compound & method & remark & predicted optical band gap (Tauc) [eV] \\
\hline
amorphous Ni90Si6Sr4 oxide & ML-r2SCAN with HSE06's shift & a learned potential made the glass; this method failed a lab check & 3.97 \\
a-Ge5B11Te84 & ML-r2SCAN with HSE06's shift & a learned potential made the glass; this method failed a lab check & 0.65 \\
a-Al0.61Y0.2Hf0.1Sr0.09O0.631N0.583 & ML-r2SCAN with HSE06's shift & a learned potential made the glass; this method failed a lab check & 3.88 \\
a-(SiO2)0.916(Na2O)0.053(TiO2)0.032 & ML-r2SCAN with HSE06's shift & a learned potential made the glass; this method failed a lab check & 5.15 \\
a-Ge15As17Se68 & ML-r2SCAN with HSE06's shift & a learned potential made the glass; this method failed a lab check & 1.73 \\
amorphous Hf62Zr23Ni15 oxide & ML-r2SCAN with HSE06's shift & a learned potential made the glass; this method failed a lab check & 4.89 \\
a-As42Sb38S20 & ML-r2SCAN with HSE06's shift & a learned potential made the glass; this method failed a lab check & 0.50 \\
a-Ag12Ge11Sb15Se62 & ML-r2SCAN with HSE06's shift & a learned potential made the glass; this method failed a lab check & 1.32 \\
amorphous Y79Ta15Sr6 oxynitride with 28% N & ML-r2SCAN with HSE06's shift & a learned potential made the glass; this method failed a lab check & 3.56 \\
a-(Nb2O5)0.449(PbO)0.551 & ML-r2SCAN with HSE06's shift & a learned potential made the glass; this method failed a lab check & 3.88 \\
a-Al0.78Ta0.22O1.272N0.298 & ML-r2SCAN with HSE06's shift & a learned potential made the glass; this method failed a lab check & 4.24 \\
amorphous Te89Zr11 oxide & ML-r2SCAN with HSE06's shift & a learned potential made the glass; this method failed a lab check & 3.59 \\